Values estimated by a neural network for materials that may not exist (not simulated directly):

[ML-r²SCAN] crystalline Ca₃Zn/Al₂O₃ interface (remark: a learned potential made the glass): unrelaxed W_sep = 3.00 J/m^2
[ML-HSE] Y₂BeAlBO₇ (P2₁): predicted bandgap = 6.74 eV